Surrogate-model predictions

formula & theory & remark & W$_{sep}$ [J/m^2] \\
\hline
cubic YRh$_{2}$(100) grown on orthorhombic GeAsSe(001) & ML-predicted r2SCAN+rVV10 & this method failed a lab check: work of separation & 1.71 \\